Predictions of a model fitted to DFT for possibly hypothetical materials (not calculations):

[ML-r2SCAN meta-GGA] CaTiIr₂Sb₂ (Cm, No. 8): predicted hydrostatic deformation potential of the gap (dE_g/dlnV) = 0.12 eV
[ML-r²SCAN+U] Cs2TlCrF6 (Fm-3m): predicted hydrostatic deformation potential of the gap (dE_g/dlnV) = 0.02 eV